Properties predicted by machine learning for materials that may not exist.

According to ML-DFT-r2SCAN, Al alloyed with In (T = 450 K) has a ΔG_seg (bulk → GB) of -0.5 eV.

According to ML-DFT-r2SCAN, Re in Mo at 800 K has a ΔG_seg (bulk → GB) of -0.3 eV.

At the ML-DFT-r2SCAN level, Cr solute in hcp Co at 650 K shows a ΔG_seg (bulk → GB) of -0.2 eV.

At the ML-DFT-r2SCAN level, Se in Ag at 600 K shows a ΔG_seg (bulk → GB) of -0.3 eV.

According to ML-DFT-r2SCAN, Ni alloyed with Y (T = 700 K) has a ΔG_seg (bulk → GB) of -1.7 eV.

At the ML-DFT-r2SCAN level, Tl in Co at 450 K shows a ΔG_seg (bulk → GB) of -0.9 eV.

At the ML-DFT-r2SCAN level, Mo alloyed with Tl (T = 600 K) shows a ΔG_seg (bulk → GB) of -1.4 eV.

At the ML-DFT-r2SCAN level, Al alloyed with Sn (T = 700 K) shows a ΔG_seg (bulk → GB) of -0.7 eV.